Surrogate-model predictions

monoclinic HfO₂, B-Mn pair (B_Hf–Mnᵢ) / estimated HSE06 / pairing energy (isolated defects minus complex) for neutral defects: 4.6 eV
wurtzite GaN (space group P6₃mc, hexagonal), Ge substitutional on Ga paired with vanadium in an interstitial position / ML-predicted HSE06 / pairing energy (isolated defects minus complex) for Ge_Ga¹⁺ + vanadiumᵢ⁰ -> (Ge_Ga–vanadiumᵢ)¹⁺: 0.19 eV
4H-SiC (space group P6₃mc, hexagonal), C-Li pair (Cᵢ–Liᵢ) / estimated HSE06 / pairing energy (isolated defects minus complex) for Cᵢ⁰ + Liᵢ¹⁺ -> (Cᵢ–Liᵢ)¹⁺: 1.03 eV
beta-Si3N4 (space group P63/m), Li on Si's site next to Ti on Si's site / estimated HSE06 / pairing energy (isolated defects minus complex) for Li_Si³⁻ + Ti_Si⁰ -> (Li_Si–Ti_Si)³⁻: 0.46 eV
indium gallium zinc oxide InGaZnO₄ (space group P2/m, monoclinic), Sn-vacancy pair (Sn_Zn–V_Zn), ordered alloy structure / ML-estimated HSE06 / pairing energy (isolated defects minus complex) for Sn_Zn²⁺ + V_Zn²⁻ -> (Sn_Zn–V_Zn)⁰: 1.76 eV
α-quartz SiO2 (space group P3221), B on Si's site next to interstitial N / ML-predicted HSE06 / pairing energy (isolated defects minus complex) for Fermi energy at the valence band edge: 2.4 eV
zinc-blende GaAs (space group F4̄3m, cubic), Na-Si pair (Na_Ga–Si_Ga) / estimated HSE06 / pairing energy (isolated defects minus complex) for Na_Ga²⁻ + Si_Ga¹⁺ -> (Na_Ga–Si_Ga)¹⁻: 0.69 eV
α-CaF₂, Sr-Na pair (Sr_Ca–Naᵢ) / surrogate HSE06 / pairing energy (isolated defects minus complex) for Sr_Ca⁰ + Naᵢ¹⁻ -> (Sr_Ca–Naᵢ)¹⁻: 0.4 eV